Properties predicted by machine learning for possibly hypothetical materials (not first-principles results)

compound, symmetry, theory, result
CeCu2Pt2, I4/mmm, ML-DFT-r2SCAN, figure of merit ρλ along the optimal transport axis 14.8 ×10⁻¹⁶ Ω m²
potassium scandium uranium sulfide K₃Sc₂US₆, C2/m, ML-r2SCAN+rVV10 and r2SCAN, Fröhlich coupling constant α for electrons 1.45